At the ML-r²SCAN level, SnV on amorphous Al2O3 (remark: a learned potential made the glass; this method failed a lab check) shows a WF_eff of 4.38 eV.
At the ML-r²SCAN level, a crystalline MoWC₂/a-ZrO₂ gate stack (remark: a learned potential made the glass; this method failed a lab check) shows a WF_eff of 4.21 eV.
According to ML-r²SCAN, largely disordered CaCr on amorphous HfSiO4 with 2 O/nm² between them (remark: a learned potential made the glass; this method failed a lab check) has a WF_eff of 3.69 eV.
According to ML-r²SCAN, a largely disordered Pb/a-SiO₂ gate stack (remark: a learned potential made the glass; this method failed a lab check) has a WF_eff of 3.86 eV.